Machine-learned estimates follow: all values approximate what the named method would give, and none is a calculation or measurement. Some random noise has been added.

Question: For an interstitial O atom directly beside a vacancy left by a missing O atom in wurtzite ZnO, what is the complex binding energy (sum of the two neutral formation energies minus that of the neutral pair) in surrogate HSE06? Answer: 5.1 eV.
The surrogate HSE06 functional places the complex binding energy (sum of the two neutral formation energies minus that of the neutral pair) for the 1NN complex of a single Ru atom replacing Zn with Cd on the Zn sublattice in zinc-blende ZnSe at about 0.6 eV.
This section concerns the 1NN complex of Zr at an interstitial site with a single Si atom replacing O in α-Al2O3 (remark: all defects neutral), whose binding energy in surrogate HSE06 is about 5.7 eV.
Next is a pair of adjacent defects in MoS2 (P63/mmc) comprising the vanadium interstitial and the Au_Mo substitutional defect, where surrogate HSE06 puts the binding energy (neutral pair relative to its separate neutral parts, positive if bound) at 2.70 eV.
The predicted pair binding energy for a defect pair in AlN (P63mc) with the Na_i defect next to an interstitial S atom (remark: all defects neutral), using surrogate HSE06, is 4.03 eV.
Within surrogate HSE06, the pair stabilization energy (energy saved by combining two neutral defects into a neutral complex) for an adsorbed Cu atom and N on the S sublattice on neighbouring sites in monolayer MoS2 comes to 2.51 eV.
According to surrogate HSE06, the defect-pair binding energy (all species neutral, positive for attraction) for As at a site normally held by Mo directly beside a single Mo vacancy in monolayer MoS2 equals 0.85 eV.
Note that the surrogate HSE06 binding energy for the Sc interstitial adjacent to Co at a site normally held by Ga in zinc-blende GaAs (remark: all defects neutral) is 1.48 eV.
Going by surrogate HSE06, the defect-defect binding energy for a pair of adjacent defects in zinc-blende ZnSe comprising Co at a site normally held by Zn and an extra Ni atom between lattice sites (remark: all defects neutral) should be about 1.49 eV.
For a system consisting of Sb substituting for Se in the first coordination shell of Al at an interstitial site in ZnSe (F-43m), the surrogate HSE06 pair stabilization energy (energy saved by combining two neutral defects into a neutral complex) is 3.3 eV.
Density functional theory with surrogate HSE06 puts the binding energy (separated minus paired, all defects neutral) for a defect pair in monolayer MoTe2 with C substituting for Te next to substitutional Ni on the Te site at 1.2 eV.
Going by surrogate HSE06, the pairing energy (isolated neutral defects minus neutral pair, positive if bound) for the nearest-neighbour pair of a single Sc vacancy and a single Zr atom replacing Sc in bixbyite Sc2O3 should be about 3.85 eV.
The pair binding energy (energy of the isolated neutral defects minus that of the neutral pair) that surrogate HSE06 assigns to Cr at an interstitial site and a single Hf interstitial on neighbouring sites in TiO2 (I41/amd) is about 0.0 eV.
Based on surrogate HSE06, the neutral binding energy (referenced to the two isolated neutral defects, positive if pairing is favoured) for cubic BN containing substitutional Se on the N site and a single Ta interstitial as nearest neighbours is estimated at 0.48 eV.
The value we adopt for the surrogate HSE06 pair binding energy (neutral charge states, negative if unbound) of a complex of substitutional Si on the O site and the Sb_O substitutional defect at nearest-neighbour separation in SrTiO3 (I4/mcm) is 1.1 eV.
We report the surrogate HSE06 pairing energy (isolated neutral defects minus neutral pair, positive if bound) for the first-neighbour pair formed by a single W interstitial and the H_O substitutional defect in α-Al2O3 as 3.5 eV.
Q: What is the surrogate HSE06 neutral-pair binding energy for Ni at a site normally held by Zn adjacent to an interstitial Cl atom in ZnS (F-43m)? A: 3.0 eV.
The surrogate HSE06 data give the pair binding energy (energy of the isolated neutral defects minus that of the neutral pair) for a pair of adjacent defects in TiO2 (I41/amd) comprising one Bi atom in place of a host O atom and a single vanadium atom replacing Ti as 2.22 eV.
